Surrogate-model predictions

formula & symmetry & system & method & remark & result \\
\hline
HfO2 & Pca21 & interstitial Cu next to interstitial Cu & surrogate HSE & shallow levels aren't counted & trap level Et − Ev (2+/0) 4.62 eV \\
m-ZrO2 & - & complex of the vanadium interstitial and a sodium-on-zirconium substitution & ML-estimated HSE & shallow levels aren't counted & trap depth Ec − Et (3+/2+) 4.93 eV \\